According to ML-DFT (r2SCAN), Ta4Co15Sb [P3m1, trigonal] has a formation energy from the elements of -0.05 eV atom⁻¹.
According to ML-r2SCAN+rVV10, YCdAsSe [P-3, trigonal] has a formation energy from the elements of -1.26 eV atom⁻¹.
At the ML-r2SCAN+rVV10 level, Rb2CeMgZn2Cl12 [C2/c, monoclinic] shows a formation energy from the elements of -2.01 eV atom⁻¹.
According to ML-DFT (r2SCAN), YNi2Au3 [Pc] has a formation energy from the elements of -0.40 eV atom⁻¹.